Machine-learning estimates, not calculations

Within ML-predicted r2SCAN+rVV10, cubic Ti₃AlN(111) covered by hexagonal Be(0001) is found to have an ideal work of separation (W_sep) of 3.79 J/m².
monoclinic ScNbO₄(110) covered by tetragonal Fe₂B(001) was studied in ML-predicted r2SCAN+rVV10 (remark: this method failed a lab check: work of separation), where its ideal work of separation (W_sep) equals 1.45 J/m².
Within ML-predicted r2SCAN+rVV10, tetragonal BaSe₃(100) covered by cubic CuI(111)B is found to have an ideal work of separation (W_sep) of 0.38 J/m².
Within ML-predicted r2SCAN+rVV10, Pm-3m NdB6(111) on Fd-3m MgAl2O4(111) (remark: this method failed a lab check: work of separation) is found to have an ideal work of separation (W_sep) of 2.16 J/m².
Within ML-predicted r2SCAN+rVV10, cubic Cs₂TeBr₆(111) covered by hexagonal Sr₃GaN₃(0001) is found to have an ideal work of separation (W_sep) of 0.57 J/m².
cubic IrP₃(100) covered by hexagonal MoN(101̄0) was studied in ML-predicted r2SCAN+rVV10 (remark: this method failed a lab check: work of separation), where its ideal work of separation (W_sep) equals 2.56 J/m².
rhombohedral KNdS₂(101̄4) covered by cubic TaRuSb(110) was studied in ML-predicted r2SCAN+rVV10, where its ideal work of separation (W_sep) equals 1.02 J/m².
Fd-3m LaRh2(110) on P3221 SiO2(10-10) was studied in ML-predicted r2SCAN+rVV10 (remark: this method failed a lab check: work of separation), where its ideal work of separation (W_sep) equals 2.82 J/m².
rhombohedral BiFeO₃(112̄0) covered by cubic Na₂S(110) was studied in ML-predicted r2SCAN+rVV10, where its ideal work of separation (W_sep) equals 1 J/m².
Within ML-predicted r2SCAN+rVV10, R-3c Zr3O(0001) on Fm-3m NaCl(110) (remark: this method failed a lab check: work of separation) is found to have an ideal work of separation (W_sep) of 0.74 J/m².
orthorhombic IrGe(011) covered by tetragonal Pd₄Se(110) was studied in ML-predicted r2SCAN+rVV10, where its ideal work of separation (W_sep) equals 3.22 J/m².
cubic Cs₂SnCl₆(111) covered by hexagonal Sm(0001) was studied in ML-predicted r2SCAN+rVV10 (remark: this method failed a lab check: work of separation), where its ideal work of separation (W_sep) equals 1.5 J/m².
cubic BaTe(100) covered by rhombohedral BaTiF₆(011̄2) was studied in ML-predicted r2SCAN+rVV10, where its ideal work of separation (W_sep) equals 0.4 J/m².
Within ML-predicted r2SCAN+rVV10, orthorhombic La₃TaO₇(001) covered by cubic LaN(100) is found to have an ideal work of separation (W_sep) of 1.96 J/m².
Fm-3m LiI(110) on R-3m RbLuSe2(10-14) was studied in ML-predicted r2SCAN+rVV10, where its ideal work of separation (W_sep) equals 0.45 J/m².
Within ML-predicted r2SCAN+rVV10, trigonal Ho₂O₂Se(0001) covered by monoclinic LuNbO₄(221̄) is found to have an ideal work of separation (W_sep) of 1.66 J/m².